- Cu9Ta3Se4S2O6 (Cmm2): ML-DD-r2SCANH with spin-orbit coupling predicted band gap 2.42 eV
- AlGaPtRu (F-43m), neutral vacant gallium site (VGa), Ga-rich: ML-r²SCAN formation energy 0.22 eV
- FeSrP2O7 (P-4), at 300 K: ML-r2SCAN+U isotopically pure lattice thermal conductivity 1.76 W/(m K)
- Pnma FeB(210) on I4mm Pb2ZrTiO6(110) [perovskite (100)]: ML-r2SCAN+rVV10 (remark: this method failed a lab check) work of separation 1.47 J/m²
- a-S-Se-As-Ge (40 at.% Se, 10 at.% As and 3 at.% Ge, balance S): ML-r2SCAN+D3 (remark: a learned potential made the glass) formation energy 0.04 eV/atom
- AlAsP (P fraction 0.5)–ZnSeTe (Te fraction 0.125) heterointerface (substrate: InP(001)): ML-HSE06+SOC (remark: this method failed a lab check) electron barrier from the first layer into the second 0.11 eV
- monolayer GaS/AuIn2(111) interface: ML-r2SCAN+rVV10 with HSE06 band edges (remark: this method failed a lab check) electron barrier 0.60 eV
- CdMgPbO4 (P4122), (210) slab, from the bulk band edges: ML-HSE ionization potential 7.09 eV
- GeBN2Cl (P3), (0001) slab: ML-r2SCAN+rVV10 surface energy 0.09 J/m²
- ZnBeSeS (P3m1), (11-20) slab: ML-r²SCAN ionization potential 6.18 eV
- AlSr3P3 (Pnma), (100) slab, from the bulk band edges: ML-HSE ionization potential 3.40 eV
- monolayer TiS3 on Cr(110): ML-r2SCAN+rVV10 with HSE06 band edges (remark: this method failed a lab check) electron barrier -0.05 eV
- In3TlZr4NaF21 (P21/m): ML-r²SCAN predicted band gap 3.40 eV
- Ca2SrO3 (P-3m1), hydrogen interstitial defect (H_i): an ML model of the study of a defect (r2SCAN, against HSE06's band edges) (remark: further charges may be stable) defect's formation energy in mid-gap, under the growth that favours it 1.26 eV
- Ga2ZnGeN4 (P-42m): ML-r2SCAN and HSE06 static dielectric constant 9.7
- CuSrSF (P4/nmm), (001) slab, from the bulk band edges: ML-HSE ionization potential 5.06 eV
- C12H13SeO6 (P-1): ML-r2SCAN+rVV10 hole mass 6.9 m_e
- Al4ZrRu4Ge (Amm2), (001) slab: an ML model of the study of adsorption in HSE06+D4 (starting from r2SCAN's structures) adsorption energy of NH3 by HSE06+D4 -1.09 eV
- Rh2Nb3Ta10Mg4Y (C2): ML-GGA-PBEsol predicted band gap 0.00 eV
- Fr2RbF3 (Immm): ML-r²SCAN mean electron effective mass 0.40 electron masses
- SrCs2Br4 (I4/mmm): ML-r²SCAN formation energy -2.19 eV per atom
- MgCaO2 (Pmmn): ML-r²SCAN (remark: without LO-TO splitting) highest zone-center phonon frequency 560 cm⁻¹
- amorphous Zr-Co-B-Ta alloy (20 at.% Co, 14 at.% B and 3 at.% Ta, balance Zr): ML-r²SCAN (remark: a learned potential made the glass) density 7.07 g/cm³
- Hf3Ir4Sc (I4/mmm): ML-r²SCAN plasma frequency 5.18 eV
- Y10Cs3Se2S12 (Pmm2): ML-r²SCAN shear modulus 28.9 GPa
- a-SiAlNbON (22.6 at.% Si, 12.5 at.% Al, 3.9 at.% Nb, 35.4 at.% O and 25.6 at.% N): ML-r2SCAN with HSE06's shift (remark: a learned potential made the glass; this method failed a lab check) predicted Tauc gap 3.75 eV
- AlGaP (Al fraction 0.6875)–Al0.3125Ga0.6875As0.25P0.75 heterointerface (substrate: GaAs(001)): ML-HSE06+SOC (remark: this method failed a lab check) electron barrier from the first layer into the second 0.24 eV
- Tl3Sb2Cl9 (Pnma): ML-r²SCAN electronic permittivity by r2SCAN 4.30
- Zn3Au2Ag3 (I-42m): ML-r²SCAN plasma frequency 7.25 eV
- WZrMgSr3O9 (P63mc): ML-r²SCAN electronic permittivity 3.97
- amorphous Ta40Al25Hf22La13 oxide: ML-r²SCAN (remark: a learned potential made the glass) static dielectric constant 16.9
- a-Se-As-Si (31 at.% As and 14 at.% Si, balance Se): an ML model of a learned potential density 3.72 g/cm³